According to ML-HSE06, Mn on Ca's site in Sr5Ca3Mn7TiO24 (space group Cm) (remark: further charges may be stable) has a charge-state transition level (+1/0) referenced to the VBM of 1.2 eV. At the ML-HSE06 level, an O vacancy in MgZrTa2O8 (space group P21) (remark: further charges may be stable) shows a charge-state transition level (+1/0) referenced to the VBM of 4.3 eV. According to ML-r²SCAN with HSE06 band edges, an Al-for-Si substitution in silica (space group C2/c) (remark: further charges may be stable) has a charge-state transition level (+1/0) referenced to the VBM of 0.4 eV. At the ML-HSE06 level, the C self-interstitial in aluminum carbide (space group R-3m) (remark: further charges may be stable) shows a charge-state transition level (+1/0) referenced to the VBM of 0.8 eV.